formula	space group	system	method	adsorption energy of CO by r2SCAN [eV]
Pt2AgSi4	R-3m	(11-23) surface	ML-r²SCAN	-0.75